Machine-learning estimates, not calculations

ML-estimated r2SCAN+rVV10 predicts that TiGe2(010) [Fddd] on a Th(100) [Fm-3m] substrate has an ideal work of separation (W_sep) of 2.4 J m⁻².
ML-estimated r2SCAN+rVV10 predicts that TiC(100) [Fm-3m] on a NdN(100) [Fm-3m] substrate (remark: this method failed a lab check: work of separation) has an ideal work of separation (W_sep) of 1.4 J m⁻².
ML-estimated r2SCAN+rVV10 gives YSi(010) [Cmcm] on a LiAlGe(110) [F-43m] substrate (remark: this method failed a lab check: work of separation) an ideal work of separation (W_sep) of 1.6 J m⁻².
ML-estimated r2SCAN+rVV10 predicts that Ba3SnO(110) [Pm-3m] on a PrN(100) [Fm-3m] substrate (remark: this method failed a lab check: work of separation) has an ideal work of separation (W_sep) of 0.5 J m⁻².